Estimates, from a fitted model

Each compound, then its ML-estimated shear modulus [GPa]
Mn3Si3As6P2O27 39.3
As3S7F (Cmmm) 9.7
Tb2Mg2SiRuO9 66
MnRuS4 65
Ca3Sb0.995In0.0597Bi0.9353Te0.01 (P-3m1) 22.0
SrPr2Y2O7 66
Sn2Mo 66
As2Ca13H4Ir3O26 36.6
HfIn2Te2I6 8.2
RbTbCl4 8.9
Ni0.25Mn0.75 72
BaLaAlO4 (P212121) 54
Sr3NiO4 56
BaGd2Tm2O7 71
CaFe2As1.7P0.3 (I4/mmm) 31.5
Sn0.048Al0.752Co6.32W0.88 99